None of the values below was calculated or measured; each is a machine-learned estimate of what the named method would yield. Some random noise has been added.

With exchange and correlation described by ML-r2SCAN, the relaxed separation energy per unit area for a layer of Cu(001) on a substrate of WC-ended W2C(110) (ζ-Fe2N structure) with S at a coverage of 0.17 ML sandwiched between them (remark: not checked against measurements) is 2.3 J/m².
The entry for Ti-ended Ti2AlC(0001) (211 MAX structure) coated with Pb(001), with 6.2 atoms/nm² of C at the boundary (remark: this method has passed no lab check, and failed one on pairs that react) records the ML-r2SCAN+rVV10 film-substrate work of separation (including relaxation, with the impurity remaining on the surface where it is more stable) as about 1.82 J/m2.
Modelling Pt(111) on corundum-type In2O3(11-20) with 9.8 atoms of H per square nanometre where the two meet (remark: not checked against measurements) with ML-r2SCAN, one finds that the relaxed adhesion energy (work per area to split the interface, minimized over which surface keeps the impurity) is 1.0 J/m².
The relaxed separation work (lower of the values for leaving the impurity on the film or on the substrate) for Cr(110) in contact with Ti-ended Mn5Si3-type Ti5Si3(0001) across an interface containing an amount of Cl equivalent to 0.64 ML (remark: this method has passed no lab check, and failed one on pairs that react), according to ML-r2SCAN+rVV10, is about 0.7 J/m2.
The impurity-modified work of separation that ML-r2SCAN+rVV10 assigns to the interface between Sb(0001) and Sr-ended cubic perovskite-type SrMoO3(001) containing H at an areal density of 12.0 nm^-2 (remark: this method has passed no lab check, and failed one on pairs that react) is 0.4 J/m².
The entry for an interface holding N at an areal density of 4.7 nm^-2 between Ta(110) and MoN(10-10) (δ-MoN structure) (remark: this method has passed no lab check, and failed one on pairs that react) records the ML-r2SCAN+rVV10 relaxed adhesion energy (work per area to split the interface, minimized over which surface keeps the impurity) as about 2.4 J/m2.
At the ML-r2SCAN level, the relaxed work of adhesion for the interface between Sr(001) and litharge-type SnO(001) containing a sheet density of 7.8e14 B atoms per cm² (remark: not checked against measurements) is 0.37 J/m2.
The short answer is that the ML-r2SCAN+rVV10 impurity-modified work of separation for the interface between Rh(111) and La2SiO5(100) (X1 oxyorthosilicate structure) containing Cl at 9.5 atoms per nm² (remark: this method failed a lab check: a work of adhesion's change between two substrates) is 0.7 J/m2.
What does ML-r2SCAN+rVV10 give for the separation energy per unit area (after relaxation, impurity kept on the side that minimizes the energy) of the Ni(111)/Hf-ended orthorhombic perovskite-type SrHfO3(010) boundary decorated with 3.0 atoms of Zr per square nanometre (remark: this method failed a lab check: a work of adhesion's change between two substrates)? 2.5 J/m2.
